Estimated by a model fitted to DFT

ML-estimated HSE06 run on β-Ga2O3, complex of a single Te atom replacing O and a vacancy left by a missing O atom at nearest-neighbour separation finished: binding energy at E_F = the conduction band's bottom = 0.64 eV
surrogate HSE06 run on CuAu-I ordered InGaAs2 [P-4m2], first-neighbour pair formed by Si at a site normally held by In and the Ca_Ga substitutional defect, an ordered alloy finished: binding energy evaluated at the valence band's top = 0.48 eV
estimated HSE06 run on zinc-blende GaAs [F-43m], Cl_i defect directly beside Sb at a site normally held by Ga finished: binding energy for Sb_Ga(+2) + Cl_i(-1) → Sb_Ga–Cl_i(+1) = 0.78 eV
estimated HSE06 run on rock-salt MgO, nearest-neighbour configuration of the Al_Mg substitutional defect and one Co atom in an interstitial position finished: binding energy (Fermi level at the valence band's top) = -1.04 eV
estimated HSE06 run on rutile GeO2, Sc on the Ge site paired with a H interstitial finished: binding energy (Fermi level at mid-gap) = 0.74 eV
surrogate HSE06 run on zinc-blende SiGe [F-43m], Ta-on-Si substitution paired with one Li atom in an interstitial position at nearest-neighbour distance, an ordered alloy finished: stabilization energy of the pair in Ta_Si(+1) + Li_i(+1) → Ta_Si–Li_i(+2) = -0.08 eV
surrogate HSE06 run on zircon, ZrSiO4, substitutional Sc on the Si site next to Sb at a site normally held by Zr (remark: shallow levels aren't counted) finished: ε(+1/0) referenced to the valence band edge = 0.41 eV
estimated r2SCAN run on ZrO2, interstitial Zn atom [0], monoclinic finished: migration barrier = 2.1 eV
ML-estimated HSE06 run on 4H-SiC, interstitial H next to interstitial Li finished: binding energy for E_F pinned at mid-gap = 0.8 eV
estimated HSE06 run on wurtzite GaN [P63mc], Ge_Ga substitutional defect and the Zn-on-Ga substitution side by side finished: neutral complex dissociation energy = 3.38 eV
ML-HSE06 run on bulk 2H-WSe2, Br occupying one Se site next to substitutional Si on the W site finished: binding energy with pair and constituents neutral = 1.61 eV
ML-predicted HSE06 run on rhombohedral LaAlO3, nearest-neighbor pair of silicon on the lanthanum site and nitrogen at an oxygen site finished: binding energy of the pair in charge state +5 = 1.35 eV
estimated r2SCAN run on germanium, Si interstitial [+2] finished: hopping barrier for long-range diffusion = 1.03 eV
estimated HSE06 run on wurtzite ZnO [P63mc], Ta_Zn-Li_i pair finished: neutral binding energy = -0.5 eV
ML-predicted HSE06 run on hexagonal La2O3 [P-3m1], interstitial Na atom and the Fe_La substitutional defect side by side finished: binding energy of the complex formed via Fe_La(0) + Na_i(+1) → Fe_La–Na_i(+1) = 0.39 eV
ML-HSE06 run on silicon, complex of a missing silicon atom and a chromium atom at an interstitial site (remark: shallow levels aren't counted) finished: (0/-1) level measured from the valence band maximum = 0.75 eV